1. SrCa3Mg6Sc8Be2N16 in Cm: ML-r2SCAN largest energy harvesting figure of merit e_31,f²/ε 4.03 GPa
2. Cs₃SbTe₃ in P2₁3, no. 198: ML-r2SCAN+rVV10 and r2SCAN largest energy harvesting figure of merit e_31,f²/ε 0.00 GPa
3. GaMgRbTe₃ in Cm, no. 8: ML-r2SCAN+rVV10 and r2SCAN largest energy harvesting figure of merit e_31,f²/ε 0.31 GPa
4. ScBiO₂S in P4mm, no. 99: ML-r2SCAN largest energy harvesting figure of merit e_31,f²/ε 6.16 GPa